Surrogate-model predictions

ML-r2SCAN+rVV10 run on LaCd(100)/Co2AlSi2(11-20) interface finished: work of separation per unit area = 2.8 J/m²
ML-r2SCAN+rVV10 run on Pm-3m NbIr3(111) on Pm-3m MgAu(110) finished: work of separation per unit area = 3.31 J/m²
ML-r2SCAN+rVV10 run on CaSe(100)/Sc2O2S(0001) interface finished: work of separation per unit area = 0.5 J/m²
ML-r2SCAN+rVV10 run on cubic C(111)/trigonal La2O3(0001) interface finished: work of separation per unit area = 2.3 J/m²
ML-r2SCAN+rVV10 run on TaS3(10-1)/SrY2O4(101) interface (remark: this method failed a lab check: work of separation) finished: work of separation per unit area = 0.62 J/m²
ML-r2SCAN+rVV10 run on Pm-3n W(110) on Cmc21 BaMgF4(010) (remark: this method failed a lab check: work of separation) finished: work of separation per unit area = 0.91 J/m²
ML-r2SCAN+rVV10 run on Nb2Se(100)/Hf5Ge3(10-10) interface finished: work of separation per unit area = 2.87 J/m²
ML-r2SCAN+rVV10 run on Pnma SrRuO3(010) on P6/mmm ScB2(11-20) finished: work of separation per unit area = 3.39 J/m²
ML-r2SCAN+rVV10 run on CrSb(10-10)/HfGeTe4(010) interface (remark: this method failed a lab check: work of separation) finished: work of separation per unit area = 0.7 J/m²
ML-r2SCAN+rVV10 run on TaBO4(110)/KN3(112) interface finished: work of separation per unit area = 0.75 J/m²
ML-r2SCAN+rVV10 run on Y3Ge5(001)/SrPd2(100) interface finished: work of separation per unit area = 2.58 J/m²
ML-r2SCAN+rVV10 run on HoRh(111)/MoN(10-10) interface finished: work of separation per unit area = 3.31 J/m²
ML-r2SCAN+rVV10 run on Lu2WO6(001)/LiBr(110) interface finished: work of separation per unit area = 1.14 J/m²
ML-r2SCAN+rVV10 run on FePd(001)/SrSe(100) interface (remark: this method failed a lab check: work of separation) finished: work of separation per unit area = 1.19 J/m²
ML-r2SCAN+rVV10 run on Yb(111)/Zr3Al3C5(0001) interface finished: work of separation per unit area = 2.11 J/m²
ML-r2SCAN+rVV10 run on Nb3Sn(110)/cubic GaN(110) interface (remark: this method failed a lab check: work of separation) finished: work of separation per unit area = 3.62 J/m²
ML-r2SCAN+rVV10 run on Fm-3m Cu(110) on Fd-3m ZnAl2S4(110) (remark: this method failed a lab check: work of separation) finished: work of separation per unit area = 1.35 J/m²
ML-r2SCAN+rVV10 run on Ta(110) on ZnO(10−10) (wurtzite structure) (remark: this method failed a lab check: a work of adhesion's change between two substrates) finished: interface separation energy = 2.77 J/m²
ML-r2SCAN+rVV10 run on LaTe(100)/BaCl2(100) interface (remark: this method failed a lab check: work of separation) finished: work of separation per unit area = 0.8 J/m²
ML-r2SCAN+rVV10 run on Mg(0001) on Re-ended ReB2(0001) (rhenium diboride structure) (remark: this method has passed no lab check, and failed one on pairs that react) finished: interface separation energy = 2.8 J/m²
ML-r2SCAN+rVV10 run on HoHg(111)/TiH2(112) interface finished: work of separation per unit area = 2.19 J/m²
ML-r2SCAN+rVV10 run on Sn(101)/MoP(0001) interface finished: work of separation per unit area = 4.04 J/m²
ML-r2SCAN+rVV10 run on GaAs(100)/CaHCl(001) interface finished: work of separation per unit area = 0.41 J/m²
ML-r2SCAN+rVV10 run on Cu(110)/bcc W(111) interface finished: work of separation per unit area = 4.16 J/m²
ML-r2SCAN+rVV10 run on Pd(111)/ScTe(10-10) interface finished: work of separation per unit area = 1.94 J/m²
ML-r2SCAN+rVV10 run on Fm-3m CoSi2(110) on P6/mmm YCu5(10-10) finished: work of separation per unit area = 3.22 J/m²
ML-r2SCAN+rVV10 run on Fm-3m HfB12(110) on P63/mmc Mg(0001) finished: work of separation per unit area = 2.6 J/m²
ML-r2SCAN+rVV10 run on Na2S(111)/BaO2H2(001) interface finished: work of separation per unit area = 0.56 J/m²
ML-r2SCAN+rVV10 run on TiRu(100)/NbRu(101) interface finished: work of separation per unit area = 5.13 J/m²
ML-r2SCAN+rVV10 run on HgCdO2(100)/SrZrN2(10-14) interface finished: work of separation per unit area = 1.55 J/m²
ML-r2SCAN+rVV10 run on TbHg(110)/ScAlO3(001) interface (remark: this method failed a lab check: work of separation) finished: work of separation per unit area = 1.94 J/m²
ML-r2SCAN+rVV10 run on P-6m2 TaN(10-10) on I41/amd Mo2N(100) finished: work of separation per unit area = 3.83 J/m²